# Machine-learning estimates (not calculations)

amorphous ZnO-Al$_2$O$_3$-Nb$_2$O$_5$ (16.6 mol% Al$_2$O$_3$ and 10.8 mol% Nb$_2$O$_5$, balance ZnO) | ML-r2SCAN meta-GGA (remark: a learned potential made the glass) | static dielectric constant 14.0
amorphous Al$_2$O$_3$/HfO$_2$-doped SiO$_2$ (13.6 mol% Al$_2$O$_3$ and 4.5 mol% HfO$_2$) | ML-r2SCAN meta-GGA (remark: a learned potential made the glass) | static dielectric constant 4.74
amorphous Si63Al19Zr18 oxynitride with 24% N | ML-r2SCAN meta-GGA (remark: a learned potential made the glass) | static dielectric constant 8.1
amorphous HfO$_2$-SiO$_2$-SrO (29 mol% SiO$_2$ and 17 mol% SrO, balance HfO$_2$) | ML-r2SCAN meta-GGA (remark: a learned potential made the glass) | static dielectric constant 12.4
amorphous Si$_{0.81}$Sr$_{0.19}$O$_x$N$_y$ (N/(N+O) = 0.15) | ML-r2SCAN meta-GGA (remark: a learned potential made the glass) | static dielectric constant 6.59
amorphous SiO$_2$-Al$_2$O$_3$-ZrO$_2$ (28.2 mol% Al$_2$O$_3$ and 5.1 mol% ZrO$_2$, balance SiO$_2$) | ML-r2SCAN meta-GGA (remark: a learned potential made the glass) | static dielectric constant 5.77
amorphous Si$_{0.83}$Zn$_{0.17}$O$_x$N$_y$ (N/(N+O) = 0.1) | ML-r2SCAN meta-GGA (remark: a learned potential made the glass) | static dielectric constant 5.18
amorphous Te87Si13 oxide | ML-r2SCAN meta-GGA (remark: a learned potential made the glass) | static dielectric constant 19.9
amorphous ZrO$_2$-Bi$_2$O$_3$-HfO$_2$-TiO$_2$ (14.9 mol% Bi$_2$O$_3$, 12.6 mol% HfO$_2$ and 4.6 mol% TiO$_2$, balance ZrO$_2$) | ML-r2SCAN meta-GGA (remark: a learned potential made the glass) | static dielectric constant 24.7
amorphous La$_2$O$_3$-Al$_2$O$_3$-TiO$_2$-Nb$_2$O$_5$ (18.2 mol% TiO$_2$, 14.5 mol% Al$_2$O$_3$ and 3.6 mol% Nb$_2$O$_5$, balance La$_2$O$_3$) | ML-r2SCAN meta-GGA (remark: a learned potential made the glass) | static dielectric constant 23.1
amorphous WO$_3$-HfO$_2$-TiO$_2$-Sc$_2$O$_3$ (27.5 mol% HfO$_2$, 13.8 mol% TiO$_2$ and 5.8 mol% Sc$_2$O$_3$, balance WO$_3$) | ML-r2SCAN meta-GGA (remark: a learned potential made the glass) | static dielectric constant 13.0
amorphous Ge9As5S86 | ML-r2SCAN meta-GGA (remark: a learned potential made the glass) | static dielectric constant 5.22
amorphous ZrO$_2$/Ga$_2$O$_3$-doped Ta$_2$O$_5$ (9.5 mol% ZrO$_2$ and 7.6 mol% Ga$_2$O$_3$) | ML-r2SCAN meta-GGA (remark: a learned potential made the glass) | static dielectric constant 18.0
amorphous Nb$_2$O$_5$-SiO$_2$-TeO$_2$ (32.5 mol% Nb$_2$O$_5$ and 23.8 mol% TeO$_2$, balance SiO$_2$) | ML-r2SCAN meta-GGA (remark: a learned potential made the glass) | static dielectric constant 13.7
amorphous BaO/HfO$_2$-doped Ta$_2$O$_5$ (15.8 mol% BaO and 8.8 mol% HfO$_2$) | ML-r2SCAN meta-GGA (remark: a learned potential made the glass) | static dielectric constant 18.6
amorphous Se$_{48}$Sb$_{22}$S$_{16}$As$_{14}$ | ML-r2SCAN meta-GGA (remark: a learned potential made the glass) | static dielectric constant 17.9